Neural-network predictions (not simulated directly)

Bi$_4$Au$_3$AgSr$_2$ in P$\bar{4}$m2
functional: ML-r²SCAN
resistivity times mean free path along best axis: 21.2 ×10⁻¹⁶ Ω m²